Estimates, from a fitted model

# ML-estimated fusion temperature [kelvins]; ML-estimated mean atomic volume [Å³/atom]; ML-estimated formation enthalpy per atom [eV/atom]; ML-estimated Young's modulus [GPa]
I₂O₇ is 465 14.39 -0.14 58
Si2Rh3OSe is 1430 14.44 -0.93 191
intermetallic LaAg₂ is 1154 24.0 -0.27 46.9
SnBr₃ (tin bromide) [C2/m] is 382 34.6 -0.83 14.3
intermetallic Rh₅Mn₄Ni is 1784 13.77 -0.32 207
Hg2I3Cl is 521 37.1 -0.44 15.9
Sr₂CdF₆ (strontium cadmium fluoride) is 1479 14.76 -3.59 84
intermetallic GdRh₃ is 1838 16.71 -0.51 159
YSi₆ (yttrium silicide) is 1211 19.25 -0.17 130
TlGeBr₃ is 466 33.3 -0.75 17.1
intermetallic Y₃CoNi₂Pd is 1174 18.92 -0.49 86
NaYbTe₂ (sodium ytterbium telluride) is 1370 30.5 -1.42 43.3
Ni₂Ge (nickel germanide) is 1310 11.61 -0.31 135
GaSF is 1098 17.30 -1.79 75
BaNdEu₂S₆ (barium neodymium europium sulfide) [Pmc2₁] is 1678 24.5 -2.21 73
intermetallic CrCoNi₂ is 1543 11.17 0.00 252